In0.1875Ga0.8125As0.5625P0.4375/In0.3125Al0.3125Ga0.375P interface, (001) orientation, at the in-plane lattice constant of GaAs by ML-HSE06+SOC (remark: this method failed a lab check) → Ec(In0.3125Al0.3125Ga0.375P) - Ec(In0.1875Ga0.8125As0.5625P0.4375) 0.10 eV